formula	space group	functional	reflectivity for light of wavelength 450 nm [%]
orthorhombic SrZr2Hf10	Cmcm	ML-DFT-r2SCAN	55